{"compound": "rhombohedral AsBrTe", "space_group": "R3m, No. 160", "method": "ML-HSE06+D3", "static dielectric constant ε0": 39.0}
{"compound": "glassy Al–Y–Si–O (13.9 at.% Al, 12.1 at.% Y, 11.7 at.% Si and 62.3 at.% O)", "method": "ML-r2SCAN+rVV10", "remark": "a learned potential made the glass", "E [GPa]": 105}
{"compound": "orthorhombic HKN2O4", "space_group": "Pnnm, No. 58", "system": "(130) slab, from the bulk band edges", "method": "ML-HSE06 hybrid DFT", "valence band maximum below the vacuum level [eV]": 7.46}
{"compound": "SmInS3", "space_group": "R3c", "method": "ML-G0W0 with spin-orbit coupling", "remark": "4f levels left out", "predicted Eg [eV]": 2.77}
{"compound": "SrH7C2Cl5", "space_group": "I422", "method": "ML-r2SCAN meta-GGA", "compression modulus [GPa]": 17.6}
{"compound": "Fd-3m La2Zr2O7(110) on Fm-3m Na2O(110)", "method": "ML-r2SCAN+rVV10 with HSE06 band edges", "valence band offset of La2Zr2O7 with respect to Na2O [eV]": -0.86}
{"compound": "Cs2InAlSe4", "space_group": "C2/c", "system": "(001) surface", "method": "ML-r2SCAN meta-GGA", "valence band maximum below the vacuum level [eV]": 4.67}
{"compound": "cubic Ag4CaIn", "space_group": "F-43m, No. 216", "system": "(110) slab", "method": "ML-r2SCAN meta-GGA", "work function [eV]": 3.85}